A machine-learned model estimated all of the following values to approximate the stated functional; they are not calculations or measurements. Some random noise has been added.

If you need the segregation energy for an extra Zr atom between lattice sites at an interface site in the amorphous ScTaO4/SiGe(001) stack (remark: an idealized interface; a learned potential made the glass), ML-predicted r2SCAN gives about -4.84 eV.
Modelling one Ru atom in an interstitial position at the interface that Si(001) forms with HfGe (remark: an idealized interface) with ML-predicted r2SCAN, one finds that the interface segregation energy is -1.5 eV.
Density functional theory with ML-predicted r2SCAN puts the bulk-to-interface segregation energy for substitutional In on the Si site where Rh2Si meets Si(111) (remark: an idealized interface) at -1.30 eV.
[ML-predicted r2SCAN] The bulk-to-interface transfer energy (dopant energy at the best interface site minus that in the semiconductor) for Zn on the Si sublattice at an interface site in the amorphous Si0.9Ge0.1O2/Si(001) stack (remark: an idealized interface; a learned potential made the glass) is -1.32 eV.
Note that the ML-predicted r2SCAN segregation energy (energy change on moving the dopant from inside the semiconductor to its most stable interface site) for the Ti_i defect at the buried interface of Tl (hcp)-covered Ge(110) (remark: an idealized interface) is -1.84 eV.
If you need the interfacial segregation energy (energy at the preferred interface site, taking the semiconductor interior as zero) for substitutional In on the Si site placed at the PtGa2-on-SiGe(110) interface (remark: an idealized interface), ML-predicted r2SCAN gives about -1.6 eV.
When the Au_i defect at an interface site in the amorphous Al2Mg2O5/Si(001) stack (remark: an idealized interface; a learned potential made the glass) is treated with ML-predicted r2SCAN, the energy of segregation (dopant at the optimal interface site minus dopant in the semiconductor) is -2.2 eV.
The value we adopt for the ML-predicted r2SCAN segregation energy (best interface site versus semiconductor bulk, negative values favour pile-up) of the Se_Si substitutional defect at the interface of Nb3Ge on Si(001) (remark: an idealized interface) is -1.8 eV.
Turning to one Be atom in place of a host Si atom at the boundary between SiGe(110) and a film of Sc (hcp) (remark: an idealized interface), the ML-predicted r2SCAN dopant segregation energy (positive if the dopant prefers the semiconductor interior to every interface site) amounts to -0.92 eV.
